Machine-learning estimates, not calculations

| formula | theory | remark | work of separation [J/m²] |
|---|---|---|---|
| Cmmm Nb5B6(010) on Cmcm CaTi2O4(001) | ML-r²SCAN+rVV10 | - | 3.2 |
| Mg(10-10) on top of SiTe<sub>2</sub>(0001) | ML-r²SCAN+rVV10 | - | 1.2 |
| SiS<sub>2</sub>(010) on top of Cs<sub>2</sub>TeBr<sub>6</sub>(111) | ML-r²SCAN+rVV10 | - | 0.2 |
| TiN(001) on Mo2N(100) (anti-anatase structure) | ML-r²SCAN+rVV10 | this method has passed no lab check, and failed one on pairs that react | 3.5 |
| Ni<sub>3</sub>B(010) on top of BaI<sub>2</sub>(001) | ML-r²SCAN+rVV10 | this method failed a lab check: work of separation | 1.3 |
| PtCoO<sub>2</sub>(01-12) on top of AgAlO<sub>2</sub>(10-10) | ML-r²SCAN+rVV10 | this method failed a lab check: work of separation | 1.7 |
| Ti(0001) on top of Fe<sub>4</sub>N(111) | ML-r²SCAN+rVV10 | - | 5.2 |
| TaO<sub>2</sub>(101) on top of B<sub>6</sub>P(0001) | ML-r²SCAN+rVV10 | this method failed a lab check: work of separation | 3.5 |
| BeSe(100) on top of PbTe(100) | ML-r²SCAN+rVV10 | - | 0.5 |
| NbAs(101) on top of GaSb(110) | ML-r²SCAN+rVV10 | this method failed a lab check: work of separation | 1.6 |
| Ir(001) on WSi2(001) (molybdenum disilicide structure) | ML-r²SCAN+rVV10 | this method has passed no lab check, and failed one on pairs that react | 5.4 |
| P4/nmm CaHI(001) on P-42m AgIn5Se8(001) | ML-r²SCAN+rVV10 | - | 0.3 |
| Mo<sub>2</sub>C(010) on top of Nb<sub>4</sub>O<sub>5</sub>(100) | ML-r²SCAN+rVV10 | - | 4.3 |
| Ag<sub>2</sub>BaS<sub>2</sub>(0001) on top of Sn<sub>2</sub>S<sub>3</sub>(001) | ML-r²SCAN+rVV10 | - | 0.4 |
| TiSb<sub>2</sub>(112) on top of TiSe<sub>2</sub>(0001) | ML-r²SCAN+rVV10 | - | 0.6 |
| cubic ZnS(110) on top of WO<sub>3</sub>(001) | ML-r²SCAN+rVV10 | - | 0.3 |
| Cr<sub>2</sub>AlC(0001) on top of tetragonal MoO<sub>2</sub>(101) | ML-r²SCAN+rVV10 | - | 3.6 |
| MnS(100) on top of Gd<sub>2</sub>Sn<sub>2</sub>O<sub>7</sub>(110) | ML-r²SCAN+rVV10 | - | 1 |
| Pb(111) on top of ZnF<sub>2</sub>(101) | ML-r²SCAN+rVV10 | this method failed a lab check: work of separation | 0.5 |
| Ti<sub>5</sub>Si<sub>3</sub>(0001) on top of Dy(10-11) | ML-r²SCAN+rVV10 | - | 2.8 |
| YRh<sub>2</sub>(110) on top of GeAsSe(001) | ML-r²SCAN+rVV10 | this method failed a lab check: work of separation | 2 |
| hexagonal Co(10-10) on top of CaPtF<sub>6</sub>(01-12) | ML-r²SCAN+rVV10 | this method failed a lab check: work of separation | 1.1 |
| R-3m SrCN2(01-12) on F-43m SiGe(110) | ML-r²SCAN+rVV10 | - | 1.2 |
| P63mc Ru7B3(10-10) on Ibam Ba2ZnSb2(010) | ML-r²SCAN+rVV10 | this method failed a lab check: work of separation | 1.8 |
| YB<sub>4</sub>(100) on top of PtGe(011) | ML-r²SCAN+rVV10 | - | 2.3 |
| NiAs(10-10) on top of Nb<sub>5</sub>Si<sub>3</sub>(110) | ML-r²SCAN+rVV10 | - | 3.2 |
| Pt<sub>2</sub>Ge<sub>3</sub>(001) on top of La<sub>2</sub>O<sub>2</sub>Se(0001) | ML-r²SCAN+rVV10 | this method failed a lab check: work of separation | 1.1 |
| F-43m TiNiSn(110) on Ama2 Sr2GeSe4(010) | ML-r²SCAN+rVV10 | - | 1.3 |
| CuBr(100) on top of Cu<sub>2</sub>ZnSnS<sub>4</sub>(100) | ML-r²SCAN+rVV10 | - | 1.4 |
| BaSiO<sub>3</sub>(001) on top of NaCl(100) | ML-r²SCAN+rVV10 | - | 0.4 |
| P63/mmc Ta2AlC(0001) on C2/m NbTe2(20-1) | ML-r²SCAN+rVV10 | - | 2 |
| Fm-3m YH2(110) on R-3m CdCN2(01-12) | ML-r²SCAN+rVV10 | this method failed a lab check: work of separation | 1.6 |